# ML estimates for known or invented materials

La1 Pt1 Zn6 (P4/mmm) / ML-r2SCAN meta-GGA / plasma frequency ωp 5.21 eV
Ba8 Rh3 Se1 (Cc) / ML-r2SCAN, from the Fermi surface / ⟨ωp⟩ 1.35 eV
Ir5 Mn3 Ti1 Y1 (P6/mmm) / ML-r2SCAN meta-GGA / plasma frequency ωp 3.05 eV
Nb5 Sc3 (P4/mmm) / ML-r2SCAN meta-GGA / plasma frequency ωp 3.98 eV
Hf3 In2 Rh22 Sc27 (P4mm) / ML-r2SCAN meta-GGA / plasma frequency ωp 2.95 eV
Zr3Pd2Zn (P4/mmm) / ML-r2SCAN meta-GGA / plasma frequency ωp 4.10 eV
Cu1 Ni1 Sb4 (P2_1/c) / ML-r2SCAN meta-GGA / plasma frequency ωp 4.31 eV
Co2 Fe1 La8 (C2/m) / ML-r2SCAN meta-GGA / plasma frequency ωp 2.13 eV
Ba2 Pt1 (P4_2/mnm) / ML-r2SCAN+rVV10 / plasma frequency ωp 1.96 eV
Ba2 Ni1 Sn1 (R3m) / ML-r2SCAN+rVV10 / plasma frequency ωp 2.10 eV
Co6 Ga1 Ti1 (Fm-3m) / ML-r2SCAN meta-GGA / plasma frequency ωp 4.08 eV
C2 Ga1 Mo4 Sn1 (Fmm2) / ML-r2SCAN meta-GGA / plasma frequency ωp 4.27 eV